Sr3CaSe4 (space group P-1) by ML-r2SCAN+rVV10 → energy of formation -2.3 eV/atom
AlTiTaO6 (space group P-31c), (10-10) surface by ML-r²SCAN → surface energy 1.3 J/m2
melt-quenched amorphous Ge34Bi11Se55 by ML-r2SCAN+D3 (remark: a learned potential made the glass) → formation energy -0.2 eV/atom
P-3m1 ZrTe2(0001) on Fd-3m Si(110), fit 2 by ML-r2SCAN+rVV10 (remark: this method failed a lab check) → work of separation 0.5 J/m²
EuGeLi2S4 (space group I-42m), Li–Ge antisite pair, charge: 0 by ML-r²SCAN → energy to exchange two nearby atoms 2.3 eV
ordered In0.5Al0.5P (space group P-4m2), (001) slab, from the bulk band edges by ML-r²SCAN → ionization energy 4.9 eV
Li4BeZn2S5 (space group P-4m2), (101) surface by ML-r²SCAN → surface energy 0.5 J/m2
Al3NiRh2SrTi2 (space group Amm2) by ML-r²SCAN → shear modulus 47 GPa